GaNiY in Pnma by ML-r2SCAN+rVV10 -> predicted bandgap energy 0.00 eV
BiFe3O4 in P1 by ML-r2SCAN+rVV10 -> predicted bandgap energy 0.00 eV
Ir3La4Pd2Sr6Zn5 in P-3m1 by ML-r2SCAN+rVV10 -> bulk modulus B 37.5 GPa
crystalline TiZrC2 electrode on SiO2 by ML-r²SCAN (remark: a learned potential made the glass; this method failed a lab check) -> effective gate work function φ_m,eff 4.41 eV